Predictions of a model fitted to DFT:

Task: estimate the ML-r2SCAN+U shifted to the HSE06 gap result for Ni2Mo3Br2F13 (space group Pmn21, no. 31).
Answer: coefficient of direct absorption for 589 nm light 0.3 per μm

Q: What does ML-r2SCAN shifted to the HSE06 gap give for NaBaH2F (space group Pnma, no. 62)?
A: The coefficient of direct absorption for 589 nm light is 0.0 per μm.

Task: estimate the ML-r2SCAN+U shifted to the HSE06 gap result for K7Fe2O8 (space group P-1).
Answer: coefficient of direct absorption for 589 nm light 1.0 per μm

Q: What does ML-r2SCAN shifted to the HSE06 gap give for magnesium platinum fluoride (Mg4PtF12) (space group P21212, no. 18)?
A: The coefficient of direct absorption for 589 nm light is 0.0 per μm.

Q: What does ML-r2SCAN shifted to the HSE06 gap+SOC give for PH4F (space group P4/nmm, no. 129)?
A: The coefficient of direct absorption for 589 nm light is 0.0 per μm.

Task: estimate the ML-r2SCAN shifted to the HSE06 gap+SOC result for BiNO4 (space group P21/c).
Answer: coefficient of direct absorption for 589 nm light 0.0 per μm

Task: estimate the ML-r2SCAN shifted to the HSE06 gap result for Rb2TaPaO6 (space group Fm-3m).
Answer: coefficient of direct absorption for 589 nm light 0.0 per μm

Task: estimate the ML-r2SCAN shifted to the HSE06 gap result for YAc3Se6 (space group P21/m).
Answer: coefficient of direct absorption for 589 nm light 0.1 per μm

Task: estimate the ML-r2SCAN+rVV10 shifted to the HSE06 gap result for RbH2GaBr4 (space group P2/m, no. 10).
Answer: coefficient of direct absorption for 589 nm light 0.0 per μm

Task: estimate the ML-r2SCAN+rVV10 shifted to the HSE06 gap result for scandium bromide (ScBr3) (space group R-3, no. 148).
Answer: coefficient of direct absorption for 589 nm light 0.0 per μm

Task: estimate the ML-r2SCAN+U shifted to the HSE06 gap result for Ag2Ni(BO3)2 (space group C2/m, no. 12).
Answer: coefficient of direct absorption for 589 nm light 36.3 per μm

Task: estimate the ML-r2SCAN shifted to the HSE06 gap+SOC result for sodium bismuth magnesium fluoride (NaBiMgF6) (space group P-31c, no. 163).
Answer: coefficient of direct absorption for 589 nm light 0.0 per μm